Values estimated by a neural network (not calculations).

We ran ML-r²SCAN+rVV10 on Sc<sub>4</sub>HgTe<sub>8</sub>Pd<sub>11</sub> (F-43m, No. 216) and found that its estimated band gap is 0.00 eV.
When crystalline Mo<sub>3</sub>AlC<sub>4</sub> on an a-ZrO<sub>2</sub> substrate, with 4.5 O/nm² at the interface is calculated with ML-r²SCAN (remark: a learned potential made the glass; this method failed a lab check), the effective workfunction Φ<sub>eff</sub> is 4.02 eV.